{"formula": "AgGa5S8", "sg": "P-4", "case": "P on S's site", "xc": "ML-HSE06", "remark": "further charges may be stable", "(0/-1) defect level above the top of the valence band [eV]": 0.98}
{"formula": "Ba₂VN₃", "sg": "Cmce", "case": "point defect Si_N", "xc": "ML-HSE06", "remark": "further charges may be stable", "(0/-1) defect level above the top of the valence band [eV]": 1.49}
{"formula": "LuOCl", "sg": "Pmmn", "case": "point defect O_Cl", "xc": "ML-HSE06", "remark": "further charges may be stable", "(0/-1) defect level above the top of the valence band [eV]": 1.88}
{"formula": "SnF₄", "sg": "I4/mmm", "case": "point defect In_Sn", "xc": "ML-HSE06", "remark": "further charges may be stable", "(0/-1) defect level above the top of the valence band [eV]": 1.55}
{"formula": "Ag2InAlTe4", "sg": "I-4", "case": "Mg on Al's site", "xc": "ML-r2SCAN+rVV10 with HSE06 band edges", "remark": "further charges may be stable", "(0/-1) defect level above the top of the valence band [eV]": 0.04}
{"formula": "Cu₂SiSe₃", "sg": "Cc", "case": "point defect P_Se", "xc": "ML-HSE06", "remark": "further charges may be stable", "(0/-1) defect level above the top of the valence band [eV]": 0.15}
{"formula": "alpha-Mg₃Sb₂", "case": "point defect Al_Mg", "xc": "ML-DD-RSH-CAM", "remark": "further charges may be stable", "(0/-1) defect level above the top of the valence band [eV]": 0.70}
{"formula": "YSb3Si4As16Te12", "sg": "P1", "case": "Si on As's site", "xc": "ML-HSE06", "remark": "further charges may be stable", "(0/-1) defect level above the top of the valence band [eV]": 0.27}
{"formula": "CdAlSbS", "sg": "R3m", "case": "point defect C_S", "xc": "ML-DD-RSH-CAM", "remark": "further charges may be stable", "(0/-1) defect level above the top of the valence band [eV]": 0.14}
{"formula": "Mg2C", "sg": "Fm-3m", "case": "Mg vacancy", "xc": "ML-HSE06", "remark": "further charges may be stable", "(0/-1) defect level above the top of the valence band [eV]": 0.13}
{"formula": "Sr3As4", "sg": "Fdd2", "case": "Sn on As's site", "xc": "ML-HSE06", "remark": "further charges may be stable", "(0/-1) defect level above the top of the valence band [eV]": 0.65}
{"formula": "Mg2GeO4", "sg": "Imma", "case": "Ni on Mg's site", "xc": "ML-r2SCAN with HSE06 band edges", "remark": "further charges may be stable", "(0/-1) defect level above the top of the valence band [eV]": 5.05}
{"formula": "Ca3MoN4", "sg": "Pmn21", "case": "Nb on Mo's site", "xc": "ML-r2SCAN with HSE06 band edges", "remark": "further charges may be stable", "(0/-1) defect level above the top of the valence band [eV]": 0.82}
{"formula": "CaSi(BO3)2", "sg": "R-3", "case": "Li on Ca's site", "xc": "ML-DD-RSH-CAM", "remark": "further charges may be stable", "(0/-1) defect level above the top of the valence band [eV]": 2.65}
{"formula": "CsNbB2O6", "sg": "Pmn21", "case": "Ta on Nb's site", "xc": "ML-HSE06", "remark": "further charges may be stable", "(0/-1) defect level above the top of the valence band [eV]": 4.55}
{"formula": "Nd₂Se₃", "sg": "Fddd", "case": "point defect C_Se", "xc": "ML-r2SCAN+rVV10 with HSE06 band edges", "remark": "further charges may be stable; 4f levels left out", "(0/-1) defect level above the top of the valence band [eV]": 1.13}